Machine-learning estimates for materials that may not exist:

According to ML-r2SCAN, a (010) slab of PbNb8O21 (P2/c, #13) has an ionization energy of 6.9 eV.
According to ML-r2SCAN, a (001) slab of RbCa3PaCu2Te13 (P-1, #2) has an ionization energy of 4.0 eV.
According to ML-r2SCAN+U+rVV10, the (110) surface of HoTaO4 (C2/c) (remark: 4f levels left out) has an ionization energy of 6.1 eV.
According to ML-r2SCAN, the (10-11) surface of CsAgTe (R-3) has an ionization energy of 3.7 eV.
At the ML-r2SCAN+rVV10 level, the (010) surface of CsBaNbSe4 (Cc) shows an ionization energy of 5.3 eV.
At the ML-r2SCAN+rVV10 level, a (100) slab of Ga(SH)S (Pna21, #33) shows an ionization energy of 6.5 eV.
According to ML-r2SCAN, the (10-1) surface of Sr3In2P4 (C2/c) has an ionization energy of 4.0 eV.
At the ML-r2SCAN+rVV10 level, a (110) slab of CoP2N4 (Pna21, #33) shows an ionization energy of 5.6 eV.